Crystal & Symmetry & System & Functional & Remark & Result \\
\hline
Zn0.5Cd0.5Se0.125Te0.875/GaAs0.1875Sb0.8125 on InP0.5625Sb0.4375(110) & - & - & ML-HSE06 + SOC & this method failed a lab check & electron barrier from the first layer into the second -0.53 eV \\
Na2ZnSi2S6 & Cc, No. 9 & - & ML-r2SCAN & - & electronic permittivity 4.09 \\
RbK2OsO4 & I-4m2 & (100) surface & ML-r2SCAN & - & ionization potential 2.45 eV \\
orthorhombic NdRhO3(100) contacted by hexagonal Sc5Si3(10-10) & - & - & ML-r2SCAN+rVV10 with HSE06 band edges & this method failed a lab check; 4f levels left out & electron barrier 0.82 eV \\
Cs2Te2O3 & R-3m & - & ML-r2SCAN & - & static dielectric constant 7.9 \\
Zr7Sn16TcO48 & P-31m, No. 162 & - & ML-r2SCAN & - & hole mass 9.5 m_e \\
Li2UW2O10 & P-1, No. 2 & - & ML-HSE06 & - & estimated band gap 4.16 eV \\
FeCo2Ni5Te4Mo & R3m, No. 160 & - & ML-r2SCAN & - & estimated band gap 0.00 eV \\
Ra5Rh4O10F2 & C2/c, No. 15 & (100)-oriented surface, from the bulk band edges & ML-HSE06 & - & ionization potential 3.27 eV \\
CrIBr2 & P1, No. 1 & - & ML-r2SCAN+U+rVV10 & - & hole mass 2.14 m_e \\
OsIrSiP7 & R-3, No. 148 & temperature: 300 & ML-r2SCAN & - & mean lattice thermal conductivity with one isotope of each element at 300 K by the Boltzmann equation in r2SCAN 26.3 W/(m K) \\
KCeCoF6 & P-31c & - & ML-r2SCAN+U & - & electron effective mass 41 m_e \\
Ti3Ga3C5 & P6_3/mmc, No. 194 & - & ML-r2SCAN & - & formation energy -0.38 eV/atom \\
Br in the Ag matrix (T = 600 K) & - & - & ML-r2SCAN & - & free energy of segregation to grain boundaries -0.53 eV \\
In0.1875Al0.8125As/AlAs on Si0.125Ge0.875(001) & - & - & ML-HSE06 + SOC & this method failed a lab check & hole barrier from the first layer into the second 0.19 eV \\
CaYSi2 & Pmmn, No. 59 & (101)-oriented surface & ML-r2SCAN+rVV10 & - & work function 3.11 eV \\
Tl4CeSe4 & C2/m, No. 12 & - & ML-r2SCAN and r2SCAN+rVV10 & - & static dielectric constant 24.0 \\
ordered W0.5Mo0.5O3 & Pn-3, No. 201 & - & ML-r2SCAN+U+rVV10 & - & shear modulus 57 GPa \\
HfO2–Al2O3–ZrO2 glass (49.1 mol% HfO2, 19.8 mol% Al2O3, 31.1 mol% ZrO2) & - & - & ML-r2SCAN with HSE06's shift & a learned potential made the glass; this method failed a lab check & estimated Tauc gap 5.41 eV \\
BaNi2As2 & I4/mmm, No. 139 & (103)-oriented surface & an ML model of the study of adsorption in HSE06 (starting from r2SCAN+rVV10's structures) & - & adsorption energy of H by HSE06 0.21 eV \\
MoPt6Au4O13 & Amm2 & neutral O vacancy, O-rich & ML-r2SCAN & - & formation energy 2.26 eV \\
6H-SiC(000-1) covered by IrGe & - & - & ML-r2SCAN & - & interface energy 1.23 J/m² \\
film of Pt(111) on ZnO(10−10) (wurtzite structure) & - & - & ML-r2SCAN+rVV10 with HSE06 band edges & - & electron barrier 0.72 eV \\
Li35Nb8Sb20Se37 glass (at.%) & - & - & ML-r2SCAN+rVV10 & a learned potential made the glass & formation energy -0.66 eV/atom \\